Surrogate-model predictions

Calculations on InSe (0001) (P-6m2) on AgScSe2 (0001) with ML-r²SCAN+rVV10 yield a work of separation of 0.6 J/m².
Calculations on SrNbO3 (010) on CaHBr (001) with ML-r²SCAN+rVV10 (remark: this method failed a lab check: work of separation) yield a work of separation of 0.8 J/m².
With ML-r²SCAN+rVV10, we obtain for ThP (100) on SnF4 (001) (remark: this method failed a lab check: work of separation) a work of separation of 1.7 J/m².
With ML-r²SCAN+rVV10, we obtain for LiZnN (110) on Si2CN4 (100) a work of separation of 1.8 J/m².
Calculations on Pmmn TaNi3(001) on P41212 SiO2(101) with ML-r²SCAN+rVV10 (remark: this method failed a lab check: work of separation) yield a work of separation of 2.5 J/m².
Calculations on BaO (100) on La2GeI2 (0001) with ML-r²SCAN+rVV10 yield a work of separation of 0.3 J/m².
Calculations on Li (110) on MgAu (111) with ML-r²SCAN+rVV10 yield a work of separation of 2.1 J/m².
Calculations on CoSi2 (110) on Ca3WO6 (001) with ML-r²SCAN+rVV10 (remark: this method failed a lab check: work of separation) yield a work of separation of 1.5 J/m².